Machine-learning estimates, not calculations

formula, symmetry, system, method, remark, result
baddeleyite-type HfO2, -, Sc_Hf–Si_Hf pair, ML-predicted HSE06, shallow levels aren't counted, donor level (0/+1) below Ec 5.19 eV
α-SnO, -, Ti_Sn–Zn_Sn pair, ML-HSE06, shallow levels aren't counted, acceptor level (-1/0) below Ec 0.2 eV
alpha-quartz SiO2, No. 154, Na_Si–H_i pair, estimated HSE06, shallow levels aren't counted, acceptor level (-1/0) below Ec 5.38 eV
GaSb, -, H_i–Li_i pair, ML-HSE06, shallow levels aren't counted, transition level (0/+2) below Ec 0.66 eV